Machine-learning estimates, not calculations

| crystal | symmetry | case | functional | binding energy associated with Ca_Hf(-2) + Ni_i(+3) → Ca_Hf–Ni_i(+1) [eV] |
|---|---|---|---|---|
| monoclinic HfO2 | P21/c | substitutional Ca on the Hf site adjacent to the Ni interstitial | surrogate HSE06 | 2.15 |